All results below come from a machine-learned surrogate that estimates what the named method would give; none is a calculation or measurement. Some random noise has been added.

In this work, the binding energy (positive if they attract) (between neutral defects) for interstitial Cl next to interstitial Ti in diamond-cubic Ge (Fd-3m) at the surrogate DFT-HSE06 level is 0.6 eV.
Method: surrogate DFT-HSE06; property: trapping energy (energy released when the neutral cluster binds one more neutral interstitial); structure: an extra hafnium atom between lattice sites held at a vacant site bordered by two P in substitutional positions in diamond cubic Si; value: 3.8 eV.
For a Se dopant on a Ge site complexed with a Ru dopant on a Ge site (SeGe–RuGe) in zincblende Si₀.₅Ge₀.₅ (chemically ordered alloy), surrogate DFT-HSE06 gives the binding energy (positive if they attract) (between neutral defects) as 1.36 eV.
If surrogate DFT-HSE06 is used for the (Br(Ge)–Co(i)) defect complex in zinc-blende Si0.5Ge0.5 (ordered mixed crystal), the resulting pairing energy for neutral pair from neutral constituents (positive means attraction) is 2.2 eV.
Applied to a beryllium atom occupying a germanium lattice site complexed with a bromine atom occupying a silicon lattice site (Be$_\text{Ge}$–Br$_\text{Si}$) in zincblende SiGe (long-range-ordered alloy), surrogate DFT-HSE06 gives the binding energy (neutral pair from neutral constituents, isolated defects minus complex) as 2.3 eV.
For a system consisting of a Zr–Co defect pair (Zrᵢ–Co_Ge) in zinc-blende Si₀.₅Ge₀.₅ (ordered alloy), the surrogate DFT-HSE06 association energy (neutral pair from neutral constituents, positive = bound) is about 2.0 eV.
This section concerns the Be_Ge–Nb_i complex in zinc-blende SiGe (F-43m, cubic, ordered alloy), whose binding energy for neutral pair from neutral constituents (energy released on pairing) in surrogate DFT-HSE06 is 1.9 eV.
At the surrogate DFT-HSE06 level, the stepwise interstitial binding energy for an extra iron atom between lattice sites bound to a single As4V defect in diamond cubic elemental silicon (#227) (remark: all defects neutral) is 1.8 eV.
Property: E_bind for neutral pair from neutral constituents (positive = bound); system: a barium–carbon defect pair (Ba(Si)–C(i)) in zinc-blende SiGe (F-43m, no. 216, an ordered alloy); surrogate DFT-HSE06 value: 1.0 eV.
Method: surrogate DFT-HSE06; property: total association energy (energy released when the vacancy and all dopants come together, all species neutral); structure: a vacancy whose nearest neighbours include one Se and three Te in diamond cubic Si (Fd-3m); value: 10.6 eV.
In this work, the binding energy E_b (energy released on pairing) for neutral defects for substitutional Sb complexed with substitutional vanadium in Ge at the surrogate DFT-HSE06 level is 1.1 eV.
The interstitial trapping energy (energy before capture minus energy after, neutral charge states throughout) obtained with surrogate DFT-HSE06 for Si containing one zirconium atom in an interstitial position attached to a complex of one vacancy and three As on adjoining lattice sites is 2.5 eV.
For an extra lithium atom between lattice sites added to the vacancy-centred Bi4V cluster in diamond-cubic germanium (Fd-3m, No. 227), the surrogate DFT-HSE06 sequential binding energy (energy with which the preformed neutral cluster holds one further neutral interstitial) is about 0.4 eV.
For reference, the surrogate DFT-HSE06 pairing energy (positive means attraction) for neutral defects for a W–Na defect pair (W$_\text{i}$–Na$_\text{i}$) in zinc-blende Si$_{0.5}$Ge$_{0.5}$ (an ordered alloy) is 0.76 eV.
